A fitted model's guesses (not first-principles results).

Formula; Symmetry; Case; Theory; Remark; Result
YC3N5; P2/m; -; ML-HSE06; -; estimated band gap 2.94 eV
CuInSeS; I212121; (010) surface; ML-r2SCAN+rVV10; -; surface energy 0.59 J/m2
Cr(110)/LaGaO3(010) stack; -; -; ML-r2SCAN+rVV10; this method failed a lab check; work of separation 3.06 J/m²
(212) dysprosium vanadate surface; P4/nbm; -; ML-r2SCAN; -; surface energy 0.92 J/m2
Sr2CaGa5SbAs6; Cc; -; ML-r2SCAN+rVV10; -; estimated band gap 0.69 eV
Cu(001)/Mo-terminated Mo3Si(110) stack; -; -; ML-r2SCAN+rVV10; this method failed a lab check; work of separation 3.82 J/m²
K16Sc2Au2I8Cl9; R-3m; -; ML-r2SCAN+rVV10; -; energy of formation -1.76 eV/atom
β-AlGaO3/β-AlxIn1−xGaO3 (x = 0.5) heterostructure on β-Al0.75Ga1.25O3(−201); -; -; an ML model of a dielectric-dependent hybrid with spin–orbit coupling; this method failed a lab check; hole barrier from the first layer into the second -0.67 eV
monolayer TiS3 on Bi(0001); -; -; ML-r2SCAN+rVV10 with HSE06 band edges; this method failed a lab check; electron barrier 0.24 eV
K2CaO2; I4/mmm; at 300 K; ML-r2SCAN; -; isotopically pure lattice thermal conductivity 2.74 W/(m K)
P4SiSe2S; P2/m; -; ML-r2SCAN; -; shear modulus 12.2 GPa
Hg0.625Zn0.375S0.8125Te0.1875/Si1−xGex (x = 0.90625) heterostructure on Zn0.0625Cd0.9375S(001); -; -; ML-HSE06 with spin–orbit coupling; this method failed a lab check; hole barrier from the first layer into the second -0.97 eV
MgCd3SO3; P21; -; ML-r2SCAN; -; mean lattice thermal conductivity with one isotope of each element at 300 K by the Boltzmann equation in r2SCAN 5.0 W/(m K)
ZnSr2TeO6; C2/m; -; ML-r2SCAN+rVV10; -; bulk modulus 143 GPa
amorphous Ge50Te14S36; -; -; ML-r2SCAN with HSE06's shift; "a learned potential made the glass; this method failed a lab check"; estimated Tauc gap 0.66 eV
DyZnNO; R-3m; (0001) surface, from the bulk band edges; ML-HSE06; 4f levels left out; ionization energy 4.81 eV
monoclinic zinc molybdate; -; zinc diffusion via vacancies, ion charge: 2, path: the easiest; ML-r2SCAN+U on a learned potential's paths; -; migration barrier 1.27 eV
Fe(110)/MgSiN2(100) stack; -; -; ML-r2SCAN+rVV10; this method failed a lab check; work of separation 2.59 J/m²
Al2Ge2O7(11-1) [C2/c]/Ba2OTe(001) [P4/nmm]; -; -; ML-r2SCAN+rVV10; this method failed a lab check; work of separation 0.58 J/m²
Ni3Te2; R32; -; ML-r2SCAN; without LO-TO splitting; top optical phonon 236 cm-1
Ir3Ni2Cu5Ga6La3; Cm; -; ML-r2SCAN; -; estimated band gap 0.00 eV
amorphous Ge52P38Te10; -; -; ML-r2SCAN+rVV10; a learned potential made the glass; Young's modulus 57 GPa
Ag3Ca2Ba3; Cmcm; -; ML-r2SCAN; -; bulk modulus 20.0 GPa
bilayer NbPdTe5; -; -; ML-r2SCAN+rVV10; this method failed a lab check; work of separation 0.357 J/m²